These calculated values have been blurred a little, so none is exact.

The migration barrier (along [0 0 1]) that approximate hybrid DFT (HSE06) assigns to Hf diffusing interstitially in zircon-type ZrSiO₄ (+4 charge state) is 0.80 eV.
When Ru diffusing interstitially in zinc-blende ZnSe (neutral, unpaired electrons: 2) is treated with approximate DFT (r2SCAN), the migration barrier (in all three dimensions) is about 0.19 eV.
The approximate DFT (r2SCAN) functional places the partition energy (inside In0.5Ga0.5P less inside GaAs) for O in place of As or P at the interface of In0.5Ga0.5P on GaAs(001) (1.56×10¹⁴ per cm²) at -0.57 eV.
Next is the (Ga_Zn + Hᵢ) complex in monoclinic InGaZnO₄ (P2/m, no. 10, alloy with ordered site occupancy) (remark: at or just beyond a band edge in HSE06), where approximate hybrid DFT (HSE06) puts the transition level below conduction band (+2/0) at about -0.3 eV.
Approximate DFT (r2SCAN) puts the lowest energy found relative to the nearest pair (charge -2, 4.02 Å apart) for the (Lu_Hf + N_O) complex in monoclinic HfO₂ at -0.19 eV.
At the approximate hybrid DFT (HSE06) level, the top of the highest hop in which the guest moves for Va_Al-mediated Sn_Al diffusion in corundum Al₂O₃ (-2 charge state) (remark: 1 of the search's elastic bands or relaxations gave no result, which could hide a lower path) is about 2.16 eV.
The approximate r2SCAN+rVV10 data give the work of separation for P3121 Te(10-10) on Fd-3m Si(100) as about 1.6 J/m².
Next is an a-Al₀.₆Hf₀.₄O₁.₄₆N₀.₁₆/4H-SiC gate stack (remark: a learned potential made the glass), where approximate r2SCAN with hybrid band edges puts the hole barrier at about 2.2 eV.
Density functional theory with approximate PBE0 puts the transition level above valence band (+1/0) for Al on Si's site next to La on Hf's site in HfSiO4 (I41/amd) (remark: Al_Si–La_Hf can rearrange into a lower defect) at about 0.90 eV.
With exchange and correlation described by approximate DFT (r2SCAN), the activation energy of diffusion for Re migration by the vacancy mechanism in Ag (Fm-3m, fcc, on Ag's site, paired with a vacancy of Ag) (remark: The lowest form has the vacancy as far from the guest as the definition allows, so they may repel, and be kept together only by the definition) is 2.0 eV.
As for Va_Ni-mediated Sn_Ni diffusion in fcc Ni, the activation energy of diffusion with approximate DFT (r2SCAN) comes out at 2.72 eV.
Modelling a film of hexagonal Nb₅N₆(101̄0) on cubic MgAg(100) with approximate r2SCAN+rVV10, one finds that the work of separation is 3.3 J/m².
